{"formula": "IrInSi", "sg": "Immm, #71", "xc": "ML-r²SCAN", "estimated band-gap energy [eV]": 0.00}
{"formula": "amorphous Si47La45Sr5Ti3 oxide", "xc": "an ML model of a learned potential", "mass density (ρ) [g/cm3]": 4.48}
{"formula": "amorphous Ge36Si36Se28 (at.%)", "xc": "ML-r²SCAN with HSE06's shift", "remark": "a learned potential made the glass; this method failed a lab check", "estimated optical band gap Eg from the Tauc plot [eV]": 0.96}
{"formula": "AcMgSbS", "sg": "I-4m2, #119", "xc": "ML-HSE06", "estimated band-gap energy [eV]": 0.95}
{"formula": "NaYZnCl6", "sg": "P-31c, #163", "xc": "ML-r²SCAN+rVV10", "estimated band-gap energy [eV]": 4.98}
{"formula": "Ni2NbRh", "sg": "Fm-3m, #225", "xc": "ML-r²SCAN", "bulk modulus K [GPa]": 239}
{"formula": "HfZrPd", "sg": "P4/nmm", "xc": "ML-r²SCAN", "remark": "without LO-TO splitting", "maximum zone-center phonon frequency (no LO-TO splitting) [1/cm]": 213}
{"formula": "SrAg2SiS4", "sg": "Fdd2", "xc": "ML-r²SCAN", "static relative permittivity": 11.5}